Mn2Fe21Th6 (Fm-3m) was studied in ML-r²SCAN (remark: without LO-TO splitting), where its highest Γ-point phonon frequency equals 299 1/cm.
Au₂Zn₂Ta₉Y₃ (#71) was studied in ML-r²SCAN, where its estimated energy band gap equals 0.00 eV.
the P6₃/mmc InGaO₃(0001)/P6₃/mmc ScTe(10-10) interface was studied in ML-r2SCAN+rVV10 (remark: this method failed a lab check), where its work of separation W_sep equals 1.51 J m⁻².
Within ML-r²SCAN, Mn₂SO₃ (#14) is found to have an electronic part of the relative permittivity (ε_el) of 4.93.
Nitrogen incorporated on the sulfur sublattice in GeSeS (#9) was studied in ML-HSE06 (remark: further charges may be stable), where its acceptor ionization energy (0/−1) equals 0.94 eV.
the a-SiO₂/crystalline MoZr interface was studied in ML-r²SCAN (remark: a learned potential made the glass), where its work per unit area to separate the interface without relaxation equals 2.93 J m⁻².
Within ML-r2SCAN+rVV10 with HSE06 band edges, I4/mmm TiAl₃(001)/P6₃/mmc BN(0001) (remark: this method failed a lab check) is found to have an n-type Schottky barrier of 2.32 eV.
Within ML-r2SCAN+rVV10 with HSE06 band edges, P6/mmm VB₂(10-11)/P-3m1 CaZn₂As₂(10-11) (remark: this method failed a lab check) is found to have an n-type Schottky barrier of 0.86 eV.